Al3 C4 Y5 [C2/m] by ML-DFT-r2SCAN => real part of the dielectric constant at a wavelength of 633 nm 6.2
Sc5HfPt6 [Immm] by ML-DFT-r2SCAN => interband imaginary permittivity ε″ at 1.5 eV 8.5